Estimates, from a fitted model

# ML-estimated static dielectric constant ε(0); ML-estimated volume per atom [Å³]; ML-estimated characteristic Debye temperature [K]
CaY₂V₃O₁₀: 41.1, 11.35, 573
NiBi2O4: 19.8, 14.70, 252
Sr₃LaSb₃O₁₂: 14.8, 13.90, 451
Sb₀.₁P₀.₉: 16.0, 20.6, 301
Li₃Mg₂V₅O₁₆: 9.3, 12.16, 472
Rb2CdH4Se2O10: 6.6, 13.98, 252
Fe₀.₆₄Co₀.₃₆Sb₂O₄: 12.6, 15.18, 268
PbTi₀.₄Hf₀.₆O₃: 277, 13.58, 295
Gd3AgAs4O14: 10.6, 14.11, 350
LiMg₀.₉₄Zn₀.₀₆PO₄: 7.2, 10.00, 683
Co₂.₇₃Zn₀.₂₇O₄: 11.3, 9.27, 548
Ba5Nb2P2O15: 13.9, 15.72, 339
BaGe3Hf0.05O9Zr0.95: 9.7, 15.27, 411
CoMnO₂: 14.8, 10.57, 468
Rb₃ZnNCl₄O₃: 5.1, 24.5, 174
Cs₆GeC₃S₁₁: 6.6, 31.4, 142